# Values estimated by a neural network for materials that may not exist (not calculations)

amorphous Ga37Se52S11
functional: ML-r2SCAN+rVV10
remark: a learned potential made the glass
Young's modulus (Y): 34.8 GPa

Si-B-La-Al-O-N glass (cation ratio Si:B:La:Al = 34:33:24:9, N/(N+O) = 0.17)
functional: ML-r2SCAN+rVV10
remark: a learned potential made the glass
Young's modulus (Y): 76 GPa

amorphous Al40Si37Zr17Mg6 oxide
functional: ML-r2SCAN+rVV10
remark: a learned potential made the glass
Young's modulus (Y): 103 GPa

ScTaHfOx glass (Sc:Ta:Hf = 51:29:20)
functional: ML-r2SCAN+rVV10
remark: a learned potential made the glass
Young's modulus (Y): 128 GPa